Estimated by a model fitted to DFT

Within ML-estimated HSE, Hf on Ga's site next to interstitial Li in wurtzite GaN (P63mc) is found to have a binding energy E_b (neutral defects, energy cost of separating the pair) of -0.39 eV.

Within ML-predicted HSE, a substitutional tellurium impurity at the silicon site complexed with a substitutional chlorine impurity at the carbon site (TeSi–ClC) in 4H-SiC (P6_3mc) is found to have a binding energy E_b (Cl_C′ + Te_Si^{×} -> (Cl_C–Te_Si)′, energy cost of separating the pair) of 1.5 eV.

Within ML-HSE, fluorine at an interstitial site complexed with a substitutional titanium impurity at the boron site (F_i–Ti_B) in BN (F-43m) is found to have a binding energy E_b (Ti_B^{×} + F_i′ -> (Ti_B–F_i)′, energy cost of separating the pair) of 1.23 eV.

A substitutional phosphorus impurity at the oxygen site complexed with a substitutional germanium impurity at the zinc site (PO–GeZn) in ZnO was studied in ML-predicted HSE, where its binding energy E_b (Ge_Zn^{••} + P_O′ -> (Ge_Zn–P_O)^{•}, energy cost of separating the pair) equals 1.8 eV.

Within ML-HSE, sodium at an interstitial site complexed with a substitutional scandium impurity at the hafnium site (Na_i–Sc_Hf) in HfZrO4 (Pc) (long-range-ordered alloy) is found to have a binding energy E_b (Sc_Hf′ + Na_i′ -> (Sc_Hf–Na_i)′′, energy cost of separating the pair) of 0.12 eV.

Within ML-HSE, copper at an interstitial site complexed with chromium at an interstitial site (Cu_i–Cr_i) in alpha-quartz SiO2 (P3_221) is found to have a binding energy E_b (neutral defects, energy cost of separating the pair) of 1.91 eV.

A substitutional carbon impurity at the oxygen site complexed with a substitutional arsenic impurity at the oxygen site (CO–AsO) in sinoite (Si2N2O) was studied in ML-predicted HSE, where its binding energy E_b (As_O′ + C_O^{×} -> (As_O–C_O)′, energy cost of separating the pair) equals 1.02 eV.

Ge on Sc's site next to interstitial N in cubic Sc2O3 (Ia-3) was studied in ML-predicted HSE, where its binding energy E_b (Ge_Sc^{•} + N_i^{•••} -> (Ge_Sc–N_i)^{••••}, energy cost of separating the pair) equals 0.3 eV.

Within ML-estimated HSE, a substitutional magnesium impurity at the gallium site complexed with a substitutional barium impurity at the gallium site (MgGa–BaGa) in monoclinic Ga2O3 is found to have a binding energy E_b (neutral defects, energy cost of separating the pair) of 0.96 eV.

Within estimated HSE, a substitutional strontium impurity at the gallium site complexed with a substitutional sulfur impurity at the arsenic site (SrGa–SAs) in GaAs is found to have a binding energy E_b (S_As^{•} + Sr_Ga′ -> (S_As–Sr_Ga)^{×}, energy cost of separating the pair) of 0.88 eV.

A substitutional gallium impurity at the aluminum site complexed with a substitutional iron impurity at the aluminum site (GaAl–FeAl) in corundum (Al2O3) was studied in estimated HSE, where its binding energy E_b (E_F at the CBM, energy cost of separating the pair) equals -0.99 eV.

Within surrogate HSE, a substitutional hafnium impurity at the aluminum site complexed with a substitutional iron impurity at the aluminum site (HfAl–FeAl) in AlN is found to have a binding energy E_b (Fe_Al′ + Hf_Al′ -> (Fe_Al–Hf_Al)′′, energy cost of separating the pair) of 0.57 eV.